Output of a DFT surrogate for real and hypothetical materials:

With ML-HSE06, we obtain for amorphous Ti54Si35Sc11 oxide (remark: a learned potential made the glass) a predicted band gap (tail states included) of 4.27 eV.
With ML-HSE06, we obtain for amorphous Si56Y38Al6 oxynitride with 23% N (remark: a learned potential made the glass) a predicted band gap (tail states included) of 4.63 eV.
With ML-HSE06, we obtain for amorphous Al0.35La0.34Si0.31O1.65 (remark: a learned potential made the glass) a predicted band gap (tail states included) of 5.58 eV.
With ML-r2SCAN, we obtain for amorphous Si50Sc22Al17Sr11 oxide (remark: a learned potential made the glass) a predicted band gap (tail states included) of 4.40 eV.
Calculations on amorphous silicon aluminum yttrium titanium oxynitride (Al/(Si+Al+Y+Ti) = 0.27, Y/(Si+Al+Y+Ti) = 0.21, Ti/(Si+Al+Y+Ti) = 0.1, N/(N+O) = 0.11) with ML-HSE06 (remark: a learned potential made the glass) yield a predicted band gap (tail states included) of 3.99 eV.
With ML-HSE06, we obtain for amorphous (SiO2)0.726(Y2O3)0.185(Ta2O5)0.089 (remark: a learned potential made the glass) a predicted band gap (tail states included) of 5.35 eV.
With ML-HSE06, we obtain for amorphous Sb0.36S0.64 (remark: a learned potential made the glass) a predicted E_g excluding tail states of 2.14 eV.
Calculations on amorphous Ge0.18Si0.06As0.06Te0.7 with ML-r²SCAN+D3 (remark: a learned potential made the glass) yield a predicted E_g excluding tail states of 1.00 eV.
Calculations on amorphous As30Si24Te46 with ML-r²SCAN+D3 (remark: a learned potential made the glass) yield a predicted E_g excluding tail states of 1.25 eV.
Calculations on amorphous Ga0.15Te0.79Se0.06 with ML-r²SCAN+D3 (remark: a learned potential made the glass) yield a predicted E_g excluding tail states of 0.90 eV.
With ML-HSE06, we obtain for amorphous Al0.57Si0.22Y0.21O1.61 (remark: a learned potential made the glass) a predicted band gap (tail states included) of 5.49 eV.
With ML-r²SCAN+D3, we obtain for amorphous Ge0.31As0.61Sb0.08 (remark: a learned potential made the glass) a predicted E_g excluding tail states of 1.25 eV.